Estimates, from a fitted model

Table. ML-estimated total thermal conductivity [W/(m K)].
CdMg$_2$As$_2$ | 1.98
Ir$_{0.9}$Rh$_{0.1}$Sb$_3$ | 11.3
BaH$_4$SO$_6$ | 1.08
Ni$_2$ZnBr$_4$Cl$_2$ | 1.47
V$_{1.1}$Se$_{0.71}$Te$_{1.29}$ | 2.90
Ag$_4$As$_2$O$_7$ | 1.20
CuAl0.65Ga0.35Te2 | 3.84
CuNdSeO | 2.22